Neural-network predictions for materials that may not exist:

Al in contact with GaP(001) by ML-r²SCAN -> interfacial energy 0.54 J m⁻²
Hf2Mn3Si5 in P4/mnc, (101) surface by ML-r²SCAN -> E_vac − E_F 4.37 eV
Mn3Pd6Bi in C2/m by ML-r²SCAN -> ΔH_f -0.38 eV atom⁻¹
BaSrBiSbO6 in F-43m by ML-r²SCAN -> hole eff. mass 0.68 m0